# Learned estimates of DFT results for real and hypothetical materials (not simulated directly)

[ML-r2SCAN] Sc4CoAu3 (space group P4/mmm, No. 123): plasma frequency ω_p = 4.8 eV
[ML-r2SCAN] Fe2Rh4ZnNb (space group C2/m): plasma frequency ω_p = 3.3 eV